At the ML-r2SCAN+rVV10 with HSE06 band edges level, the cubic YNi2 (100)/monoclinic Bi2Ti4O11 (100) interface (remark: this method failed a lab check) shows an n-type barrier height of 0.27 eV. According to ML-r2SCAN, a ScPd/4H-SiC (000-1) stack has an areal energy density of the interface of 1.47 J/m². According to ML-r2SCAN, a TaSi2/Cd2SeTe (001) stack has an areal energy density of the interface of 1.56 J/m². At the ML-r2SCAN+rVV10 level, RbCu2Br3 (Cmcm) shows a predicted band gap of 1.92 eV. At the ML-r2SCAN with HSE06 band edges level, PtIn2 on H-terminated diamond(110) (remark: this method failed a lab check) shows an n-type barrier height of 4.91 eV. At the ML-r2SCAN+rVV10 level, Ag (111)/Y-ended YB2 (0001) (aluminium diboride type) (remark: this method failed a lab check) shows an interfacial work of separation of 2.52 J/m². At the ML-r2SCAN+rVV10 level, SiKBNaOx glass (Si:K:B:Na = 63:20:12:5) (remark: a learned potential made the glass) shows an elastic modulus (E) of 39.2 GPa. At the ML-r2SCAN level, K4Ru(PO2)6·H2O (C2/c) shows an effective mass of a hole (m*h) of 16.7 m0. At the ML-r2SCAN level, Tl2InSbSe4 (R-3m) (at T = 300 K) shows a monoisotopic lattice thermal conductivity of 0.63 W m-1 K-1. According to ML-r2SCAN+rVV10, CdGa4Bi4S (R3m) (remark: without LO-TO splitting) has an ω_max(Γ) of 308 1/cm. According to ML-r2SCAN, Li4Ca3Ge2N6 (P4/mmm) has a high-frequency dielectric constant of 4.99. At the ML-r2SCAN with HSE06's shift level, amorphous Ag26Sb13Se34Te27 (remark: a learned potential made the glass; this method failed a lab check) shows a predicted Tauc gap of 0.61 eV. At the ML-HSE06 level, the point defect Cl_O in BaSm2PtO5 (P4/mbm) (remark: further charges may be stable; 4f levels left out) shows a (0/−) acceptor level above the valence band of 3.07 eV. According to ML-HSE06 + spin-orbit coupling, InAs/AlAs0.6875Sb0.3125 on Zn0.625Cd0.375Se(001) (remark: this method failed a lab check) has a conduction band discontinuity ΔEc (positive if higher in the second layer) of 0.96 eV. At the ML-r2SCAN with HSE06's shift level, amorphous Ga37Ni32Si31 oxynitride with 30% N (remark: a learned potential made the glass; this method failed a lab check) shows a predicted Tauc gap of 3.68 eV. At the ML-r2SCAN level, Sc5Ta10Ni6Ru6 (I4/mmm) shows a shear modulus of elasticity of 76 GPa. According to ML-r2SCAN+rVV10, PTiGeLaOx glass (P:Ti:Ge:La = 36:31:28:5) (remark: a learned potential made the glass) has an E_form of -2.56 eV atom⁻¹. According to ML-HSE06, CaLaW4AuO16 (C2/m) has a high-frequency dielectric constant of 3.73. At the ML-r2SCAN level, Ti6CuGe2 (P-62m) shows a bulk modulus K of 134 GPa. According to ML-r2SCAN, Ge–Sb–Se glass (8 at.% Ge, 53 at.% Sb and 39 at.% Se) (remark: a learned potential made the glass) has a DC dielectric constant of 33.0. According to ML-r2SCAN+D3, Si–As–Sb–Se–S glass (15 at.% Si, 23 at.% As, 16 at.% Sb, 9 at.% Se and 37 at.% S) (remark: a learned potential made the glass) has an E_form of -0.27 eV atom⁻¹. At the ML-HSE06 level, the neutral point defect v_O in LuHfNbO6 (Pna21) (O-rich regime) shows a formation enthalpy of 6.35 eV. At the ML-r2SCAN+rVV10 level, amorphous Ga63Si21Au16 oxide (remark: a learned potential made the glass) shows an E_form of -2.12 eV atom⁻¹. According to ML-r2SCAN+rVV10 with HSE06 band edges, the hexagonal C (0001)/orthorhombic FeP2 (101) interface (remark: this method failed a lab check) has an n-type barrier height of 0.70 eV. According to ML-r2SCAN+rVV10, Al4ZnCu2Hg3 (I4mm) has a predicted band gap of 0.00 eV. According to ML-r2SCAN+rVV10, trigonal CaMg2N2 (0001) on tetragonal Co2B (101) (remark: this method failed a lab check) has an interfacial work of separation of 2.30 J/m². According to ML-r2SCAN, CePd2Ga2 (I4/mmm) has a plasma energy ħω_p of 4.45 eV. At the ML-G0W0 with spin-orbit coupling level, K3SmTe3 (P213) (remark: 4f levels left out) shows a predicted band gap of 3.34 eV. According to ML-HSE06, the point defect v_Te in LiYTe2 (P-4m2) (remark: further charges may be stable) has a (0/−) acceptor level above the valence band of 2.31 eV. According to ML-r2SCAN+rVV10, Na28Au7Br8N2Cl15 (P2/m) has an electron effective mass m* of 0.79 m0. According to ML-PBEsol + spin-orbit coupling, Li2Zr3Ti4Al7Au2 (P4/mmm) has a ρ(300 K) of 51 μΩ·cm. According to ML-r2SCAN, LiScGeO4 (P4122) has a ΔEf of -2.68 eV atom⁻¹.